- BaRhZnGe2 [P4/nmm], Rh and Zn on each other's sites, charge: 0: ML-DFT-r2SCAN swap energy ΔE$_{swap}$ for two nearby atoms 0.4 eV
- GeMoN2 [Pnma], (012) surface: ML-DFT-r2SCAN surface energy σ 1.2 J m-2
- 4H-SiC with an a-Lu$_{0.6}$Hf$_{0.4}$O$_{1.7}$ overlayer: ML-r²SCAN with hybrid band edges (remark: a learned potential made the glass; this method failed a lab check) conduction band lineup (insulator measured from the semiconductor) 0.4 eV
- Al$_4$CdAs$_4$Se [R3m], cobalt dopant on an aluminum site ($\mathrm{Co_{Al}}$): ML-DFT-HSE06 (remark: further charges may be stable) charge-state transition level (+/0) referenced to the VBM 0.0 eV
- Al(110) contact to single-layer PtS$_2$: ML-r²SCAN+rVV10 with HSE06 band edges (remark: this method failed a lab check) n-type barrier height 1.0 eV
- a-SiBLiO$_x$ (Si:B:Li = 51:28:21): ML-r²SCAN+rVV10 (remark: a learned potential made the glass) modulus of elasticity in tension 54 GPa
- a-BiLaHfO$_x$ (Bi:La:Hf = 49:30:21): ML-r²SCAN with HSE06's shift (remark: a learned potential made the glass; this method failed a lab check) predicted Tauc bandgap E$_g$ 3.4 eV
- Ra$_2$Ba$_3$Si$_5$Te$_{15}$ [R$\bar{3}$]: ML-DFT-r2SCAN predicted E$_{gap}$ 1.6 eV
- AlCoLa$_2$O$_6$ [P2$_1$/c]: ML-r²SCAN+U electron band mass 1.2 m_e
- AgGeSbO$_5$ [C2/c], vanadium dopant on an antimony site: ML-DD-RSH-CAM (remark: further charges may be stable) charge-state transition level (0/-) referenced to the VBM 1.7 eV
- Ru$_2$PdO$_6$(2$\bar{1}$$\bar{1}$2) surface [P$\bar{3}$1m]: an ML model of the study of adsorption in HSE06 (starting from r²SCAN+rVV10's structures) adsorption energy E$_{ads}$ of H at the HSE06 level -1.4 eV
- Ca$_2$BaO$_3$ [P6$_3$/m]: ML-DFT-HSE06 electronic part of the relative permittivity (ε$_{el}$) 3.4
- amorphous Mo59Ti29P12: ML-DFT-r2SCAN (remark: a learned potential made the glass) mass density ρ$_m$ 7.8 g cm⁻³
- Fm$\bar{3}$m Ir$_2$P(100) deposited on Fm$\bar{3}$m LiF(100): ML-r²SCAN+rVV10 with HSE06 band edges (remark: this method failed a lab check) n-type barrier height 5.4 eV
- Ag$_3$HfSc$_2$Si$_3$ [Amm2]: ML-DFT-r2SCAN ω$_p$ 2.6 eV
- MgCu4Zn [F-43m], neutral Cu vacancy, Cu-rich: ML-DFT-r2SCAN ΔE$_f$ 0.9 eV
- BaHf0.75Ti0.25O3/SrSnO3 on KNbO3(001): an ML model of a dielectric-dependent hybrid with spin–orbit coupling (remark: this method failed a lab check) valence band lineup (first layer measured from the second layer) 0.5 eV
- a-Ge–Sb–S (49 at.% Ge, 17 at.% Sb and 34 at.% S): ML-r²SCAN+D3 (remark: a learned potential made the glass) energy of formation per atom -0.1 eV atom⁻¹
- C$_5$H$_{10}$BrN$_3$O [P2$_1$]: ML-HSE06, on the structure from r²SCAN+rVV10 electronic part of the relative permittivity (ε$_{el}$) 2.7
- Ti(0001) contact to single-layer phosphorene: ML-r²SCAN+rVV10 work per unit area to rigidly separate the interface 5.8 J m-2
- amorphous Te38Si7Se55: ML-DFT-HSE06 (remark: a learned potential made the glass) predicted bandgap without tail states 1.7 eV
- CrPO4 [Pnma]: ML-DFT-HSE06 electronic part of the relative permittivity (ε$_{el}$) 3.4
- aluminum orthoborate [C2/c]: ML-DFT-r2SCAN ion-clamped dielectric constant (r²SCAN) 3.0
- a-La-Hf-Ba-O-N (cation ratio La:Hf:Ba = 56:26:18, N/(N+O) = 0.13): ML-r²SCAN+rVV10 (remark: a learned potential made the glass) ΔE$_{form}$ -3.3 eV atom⁻¹